Estimates, from a fitted model

Table. ML-estimated volume per atom [Å^3].
Ir₀.₉₆Co₀.₀₄: 14.07
K₃RuCsSe₈ (Cm): 30.7
TbCu₂Sn: 18.29
Sr₂Nd₂Fe₄O₁₁: 12.30
Al4CuH12C3S2O8: 11.03
YCu2Al2S2O4 (I4/mmm): 12.78
Gd₂Ag₂Ge₃: 20.5
Ba₃Sb₂CuO₉: 14.18
Sb₀.₉₁₈B₁.₀₄₂W₀.₀₃₈Mn₀.₀₀₂: 17.44
LiDyZrO₄: 12.57
CsGa9H5NBr5: 22.3
Cu₂Pt₃O₈: 11.25
LiGaIrO₄: 10.32
Ca₂TbPtO₆: 12.34
Ca₃Co₇P₂: 14.74
YTm2Si2: 22.9
BaTl₂HfS₄: 27.3
Mn₂Tl₂PbI₂Br₆: 33.6
CsInAgS₃: 28.7
CsVI₂O₇: 17.68
EuGa₃Cu₀.₉₉Fe₀.₀₁: 19.25
TeBPt3: 16.39
K₂Gd₄O₇: 16.42
K2Ca4C8O21: 12.37
RbAlSiO₄: 15.14
Pr₂CoSi₂: 21.0
InH₅C₂SeCl₅: 18.34
Ba2Gd2ZnPtO8: 14.30
Nd0.14Gd2.86Ga5O12: 11.94
TaAg₇Se₆: 22.6
CeGeIn₂: 24.5
GdY₇O₁₂: 14.98